Estimates for ideal, clean interfaces

compound & method & remark & work of separation (WoS) [J/m²] \\
\hline
Mo$_{3}$B$_{2}$(201)/LaOCl(001) interface & estimated r²SCAN+rVV10 & this method failed a lab check: work of separation & 0.55 \\
TbMg(111)/AlF$_{3}$(10$\bar{1}$4) interface & estimated r²SCAN+rVV10 & this method failed a lab check: work of separation & 1.37 \\